Properties predicted by machine learning for known or invented materials (not first-principles results):

| Formula | Space group | System | Method | Remark | Result |
|---|---|---|---|---|---|
| Ba5 N8 Zr3 | No. 166 | neutral nitrogen vacancy, N-rich | ML-r2SCAN | - | formation energy -0.3 eV |
| ordered ZnTe0.8Se0.2 | No. 44 | - | ML-r2SCAN+rVV10 | - | electron effective mass 0.13 electron masses |
| Nb1 Pt3 Ta2 | No. 51 | - | ML-r2SCAN | - | bulk modulus 265 GPa |
| Sr4MnAs4 | P42/nmc | - | ML-r2SCAN | - | formation energy -1.2 eV per atom |
| (13-1) Cd1 In2 O6 Ti1 surface | No. 14 | - | ML-RPBE | - | adsorption energy of C by RPBE 3.9 eV |
| largely disordered HfY on amorphous HfO2 | - | - | ML-r2SCAN | a learned potential made the glass; this method failed a lab check | effective work function 3.4 eV |
| Au1 Cr3 S8 Zn2 | No. 166 | - | ML-r2SCAN | - | plasma frequency 1.0 eV |
| K2MgH4(001) [I4/mmm]/MgTiO3(0001) [R-3] stack, lattice match 2 | - | - | ML-r2SCAN+rVV10 with HSE06 band edges | - | valence offset (film less substrate) 2.0 eV |
| bcc Ta | - | dilute Mg solute | ML-r2SCAN | - | heat of solution from its element 1.2 eV |
| H3 Mo2 O13 Y3 Zn4 | No. 129 | at 300 K | ML-r2SCAN | - | isotopically pure lattice thermal conductivity 3 W/(m K) |
| amorphous Al27.9Mg18.6O39.6N13.9 | - | - | ML-r2SCAN+rVV10 | a learned potential made the glass | Young's modulus 153 GPa |
| amorphous Si59Mg41 oxynitride with 88% N | - | - | ML-r2SCAN+rVV10 | a learned potential made the glass | density 2.9 g/cm³ |
| Pt(100) [Fm-3m] grown on Tm2O2S(0001) [P-3m1] | - | - | ML-r2SCAN+rVV10 | this method failed a lab check | work of separation 1.5 J/m² |
| Cu1 Nd4 O12 Ti2 Zn1 | No. 2 | yttrium dopant on a copper site | ML-HSE06 | further charges may be stable; 4f levels left out | transition level above valence band (+1/0) 2.7 eV |
| (111) Ag2 Ge1 Hg1 Se1 Te3 surface | No. 8 | - | ML-r2SCAN | - | adsorption energy of H by r2SCAN 0.2 eV |
| W2B2N | P63/mmc | - | ML-r2SCAN | - | formation energy -0.5 eV per atom |